Machine-learning estimates, not calculations

Q: What does estimated r²SCAN+rVV10 give for palladium(110) (Fm3̄m)/PdHg(101) (P4/mmm)?
A: The work of separation is 2.7 J/m^2.

Task: estimate the estimated r²SCAN+rVV10 result for SrCaSi(001) (Pnma)/ZnO₂H₂(010) (P2₁2₁2₁).
Answer: work of separation 2.1 J/m^2

Task: estimate the estimated r²SCAN+rVV10 result for rhodium(100) (Fm3̄m)/RbErO₂(0001) (R3̄m) (remark: this method failed a lab check: work of separation).
Answer: work of separation 0.5 J/m^2

Task: estimate the estimated r²SCAN+rVV10 result for chromium aluminum carbide (101̄0) (P6₃/mmc)/barium titanate (110) (P4mm) (remark: this method failed a lab check: work of separation).
Answer: work of separation 1.2 J/m^2

Q: What does estimated r²SCAN+rVV10 give for hafnium dihydride (112) (I4/mmm)/Ba₂HfS₄(001) (I4/mmm) (remark: this method failed a lab check: work of separation)?
A: The work of separation is 1.4 J/m^2.

Task: estimate the estimated r²SCAN+rVV10 result for Bi₄Se₃(0001) (R3̄m)/aluminum(111) (Fm3̄m).
Answer: work of separation 0.7 J/m^2

Task: estimate the estimated r²SCAN+rVV10 result for Pd₃Sn(100) (Pm3̄m)/thorium monophosphide (100) (Fm3̄m).
Answer: work of separation 3.1 J/m^2

Task: estimate the estimated r²SCAN+rVV10 result for barium nickelate (101̄0) (P6₃/mmc)/potassium sulfate (100) (Pnma).
Answer: work of separation 0.7 J/m^2

Q: What does estimated r²SCAN+rVV10 give for vanadium(111) (Im3̄m)/ruthenium aluminide (100) (Pm3̄m)?
A: The work of separation is 7.3 J/m^2.

Q: What does estimated r²SCAN+rVV10 give for tantalum nitride (101̄1) (P6̄m2)/copper vanadium selenide (110) (P4̄3m) (remark: this method failed a lab check: work of separation)?
A: The work of separation is 2.1 J/m^2.

Task: estimate the estimated r²SCAN+rVV10 result for the gallium nitride (101̄0)–lead(001) interface (remark: this method failed its lab check).
Answer: work of separation 0.9 J/m^2

Task: estimate the estimated r²SCAN+rVV10 result for tin telluride (100) (Fm3̄m)/thorium silicate (110) (I4₁/amd).
Answer: work of separation 0.6 J/m^2

Q: What does estimated r²SCAN+rVV10 give for P63/mmc MnSb(10-10) on Fd-3m Ge(110) (remark: this method failed a lab check: work of separation)?
A: The work of separation is 1.9 J/m^2.

Q: What does estimated r²SCAN+rVV10 give for P-6m2 ZrTe(10-11) on P213 PdGa(110)?
A: The work of separation is 2.5 J/m^2.

Q: What does estimated r²SCAN+rVV10 give for indium germanate (110) (C2/m)/cesium azide (112) (I4/mcm)?
A: The work of separation is 0.7 J/m^2.

Task: estimate the estimated r²SCAN+rVV10 result for the pentatitanium trisilicide (101̄0)–platinum(001) interface (remark: this method has passed no lab check, and failed one on pairs that react).
Answer: work of separation 5.5 J/m^2

Task: estimate the estimated r²SCAN+rVV10 result for LiZn(111) (Fd3̄m)/magnesium silicon nitride (010) (Pna2₁) (remark: this method failed a lab check: work of separation).
Answer: work of separation 1.3 J/m^2

Q: What does estimated r²SCAN+rVV10 give for PdHg(110) (P4/mmm)/sodium bifluoride (011̄2) (R3̄m) (remark: this method failed a lab check: work of separation)?
A: The work of separation is 0.2 J/m^2.

Q: What does estimated r²SCAN+rVV10 give for thulium nitride (100) (Fm3̄m)/indium arsenide (110) (F4̄3m)?
A: The work of separation is 0.6 J/m^2.

Task: estimate the estimated r²SCAN+rVV10 result for Fm-3m Ag(111) on Pm-3m Sr3BiN(100) (remark: this method failed a lab check: work of separation).
Answer: work of separation 1 J/m^2

Q: What does estimated r²SCAN+rVV10 give for YIr₂(100) (Fd3̄m)/lanthanum oxide (011̄1) (P3̄m1) (remark: this method failed a lab check: work of separation)?
A: The work of separation is 1.3 J/m^2.

Task: estimate the estimated r²SCAN+rVV10 result for cobalt disilicide (110) (Fm3̄m)/dinickel germanide (100) (Pnma).
Answer: work of separation 3 J/m^2

Q: What does estimated r²SCAN+rVV10 give for Sc₅Si₃(101̄0) (P6₃/mcm)/molybdenum phosphide (101̄0) (P6̄m2)?
A: The work of separation is 3.4 J/m^2.

Task: estimate the estimated r²SCAN+rVV10 result for hafnium dodecaboride (111) (Fm3̄m)/nickel(111) (Fm3̄m).
Answer: work of separation 5.4 J/m^2

Q: What does estimated r²SCAN+rVV10 give for copper diselenide (010) (Pnnm)/indium(110) (I4/mmm)?
A: The work of separation is 0.8 J/m^2.

Task: estimate the estimated r²SCAN+rVV10 result for Fd-3m HfMo2(100) on P63/mmc TiSe(10-10).
Answer: work of separation 2.6 J/m^2

Task: estimate the estimated r²SCAN+rVV10 result for tungsten(110) (Im3̄m)/Y₂MoO₆(110) (C2/c) (remark: this method failed a lab check: work of separation).
Answer: work of separation 2.1 J/m^2

Task: estimate the estimated r²SCAN+rVV10 result for cobalt distannide (100) (I4/mcm)/lanthanum niobate (110) (C2/c) (remark: this method failed a lab check: work of separation).
Answer: work of separation 0.7 J/m^2

Task: estimate the estimated r²SCAN+rVV10 result for P63/mmc Cd(0001) on P41212 SiO2(001) (remark: this method failed a lab check: work of separation).
Answer: work of separation 0.8 J/m^2

Task: estimate the estimated r²SCAN+rVV10 result for P63/mmc Co(0001) on P63/mcm Nb5N6(0001).
Answer: work of separation 2.6 J/m^2

Q: What does estimated r²SCAN+rVV10 give for titanium disilicide (010) (Cmcm)/manganese antimonide (101̄0) (P6₃/mmc)?
A: The work of separation is 2.1 J/m^2.

Task: estimate the estimated r²SCAN+rVV10 result for Bi₂TeO₆(010) (Cmce)/xenon(111) (Fm3̄m).
Answer: work of separation 0.2 J/m^2